Estimates for ideal, clean interfaces

ScAlCO (01-12) (R-3m) on top of BaTe2 (112) (I4/mcm) / ML-r2SCAN+rVV10 / ideal work of separation 0.94 J m⁻²
TaSi2 (10-11) (P6422) on top of InSe (0001) (P-6m2) / ML-r2SCAN+rVV10 (remark: this method failed a lab check: work of separation) / ideal work of separation 0.53 J m⁻²
Pt3Sn(111) on Si2N2O(010) (sinoite structure) / ML-r2SCAN+rVV10 (remark: this method failed its lab check) / ideal work of separation 2.03 J m⁻²
P-3m1 BaMg2Sb2(0001) on P-3m1 Nd2O2S(0001) / ML-r2SCAN+rVV10 / ideal work of separation 0.83 J m⁻²
Co (10-11) (P63/mmc) on top of TiSi2 (021) (Cmcm) / ML-r2SCAN+rVV10 / ideal work of separation 3.63 J m⁻²
SiTe2 (01-11) (P-3m1) on top of Ba3SnO (110) (Pm-3m) / ML-r2SCAN+rVV10 / ideal work of separation 1.33 J m⁻²
P21/m ZrTe3(001) on C2/c Li3TaO4(001) / ML-r2SCAN+rVV10 (remark: this method failed a lab check: work of separation) / ideal work of separation 0.32 J m⁻²
KCuO2 (010) (Cmcm) on top of BaS3 (100) (P-421m) / ML-r2SCAN+rVV10 / ideal work of separation 0.22 J m⁻²
La2BiO2 (103) (I4/mmm) on top of Te (10-10) (P3121) / ML-r2SCAN+rVV10 (remark: this method failed a lab check: work of separation) / ideal work of separation 0.66 J m⁻²
Ti6Ge5 (010) (Ibam) on top of CaSnO3 (010) (Pnma) / ML-r2SCAN+rVV10 (remark: this method failed a lab check: work of separation) / ideal work of separation 2.81 J m⁻²
FeNi3 (100) (Pm-3m) on top of BaWO4 (001) (I41/a) / ML-r2SCAN+rVV10 (remark: this method failed a lab check: work of separation) / ideal work of separation 1.11 J m⁻²
SrNb2O6 (010) (P21/c) on top of BN (110) (F-43m) / ML-r2SCAN+rVV10 / ideal work of separation 1.33 J m⁻²
MgTi2O5 (110) (Cmcm) on top of SrO (100) (Fm-3m) / ML-r2SCAN+rVV10 / ideal work of separation 1.07 J m⁻²
ScAlN2 (010) (Pmc21) [wurtzite (10-10)] on top of Ca3BiN (100) (Pm-3m) / ML-r2SCAN+rVV10 / ideal work of separation 1.85 J m⁻²
GdScO3 (100) (Pnma) on top of SnTe (110) (Fm-3m) / ML-r2SCAN+rVV10 / ideal work of separation 0.54 J m⁻²
PtTe2 (0001) (P-3m1) on top of Mo5Ge3 (110) (I4/mcm) / ML-r2SCAN+rVV10 / ideal work of separation 1.75 J m⁻²
Mn5Ge3 (10-10) (P63/mcm) on top of Sr3SnO (100) (Pm-3m) / ML-r2SCAN+rVV10 / ideal work of separation 1.5 J m⁻²
NiSb (10-11) (P63/mmc) on top of ThN (100) (Fm-3m) / ML-r2SCAN+rVV10 / ideal work of separation 2.52 J m⁻²
ZrRh3 (111) (Pm-3m) on top of MgAg (111) (Pm-3m) / ML-r2SCAN+rVV10 / ideal work of separation 2.82 J m⁻²
InBi (001) (P4/nmm) on top of Ti5Al2C3 (0001) (R-3m) / ML-r2SCAN+rVV10 / ideal work of separation 2.55 J m⁻²
Pt3Ge2 (100) (Pnma) on top of Cu2GeS3 (010) (Cc) / ML-r2SCAN+rVV10 (remark: this method failed a lab check: work of separation) / ideal work of separation 1.75 J m⁻²
MoP (10-11) (P-6m2) on top of GaSe (0001) (P-6m2) / ML-r2SCAN+rVV10 (remark: this method failed a lab check: work of separation) / ideal work of separation 0.73 J m⁻²
Fm-3m Cu(110) on I41/a AgTcO4(112) / ML-r2SCAN+rVV10 (remark: this method failed a lab check: work of separation) / ideal work of separation 1.48 J m⁻²
Nb3Te4 (10-10) (P63/m) on top of TiRe (110) (Pm-3m) / ML-r2SCAN+rVV10 / ideal work of separation 2.4 J m⁻²